Within ML-DFT-r2SCAN, P in Pd at 650 K is found to have an intergranular segregation free energy of -1.28 eV.
Within ML-DFT-r2SCAN, selenium in silver at 500 K is found to have an intergranular segregation free energy of -0.34 eV.
Ge solute in hcp Co at 650 K was studied in ML-DFT-r2SCAN, where its intergranular segregation free energy equals -0.28 eV.
tantalum in ruthenium at 700 K was studied in ML-DFT-r2SCAN, where its intergranular segregation free energy equals -0.25 eV.
Within ML-DFT-r2SCAN, fluorine in nickel at 400 K is found to have an intergranular segregation free energy of -1.49 eV.
Within ML-DFT-r2SCAN, iridium in aluminum at 800 K is found to have an intergranular segregation free energy of -0.62 eV.
Within ML-DFT-r2SCAN, hydrogen in copper at 500 K is found to have an intergranular segregation free energy of -0.22 eV.
Mn in Mo at 850 K was studied in ML-DFT-r2SCAN, where its intergranular segregation free energy equals -0.37 eV.
gold in copper at 400 K was studied in ML-DFT-r2SCAN, where its intergranular segregation free energy equals -0.34 eV.
chlorine in titanium at 400 K was studied in ML-DFT-r2SCAN, where its intergranular segregation free energy equals -0.43 eV.
chromium in nickel at 400 K was studied in ML-DFT-r2SCAN, where its intergranular segregation free energy equals -0.20 eV.
tellurium in aluminum at 900 K was studied in ML-DFT-r2SCAN, where its intergranular segregation free energy equals -1.07 eV.